Formula & Functional & Remark & Density [g/cm³] \\
\hline
Si$_{25.3}$Ca$_{19.1}$O$_{27.8}$N$_{27.8}$ glass & ML-r²SCAN+rVV10 & a learned potential made the glass & 2.9 \\
amorphous Nb80Sc20 oxide & ML-r²SCAN+rVV10 & a learned potential made the glass & 4.3 \\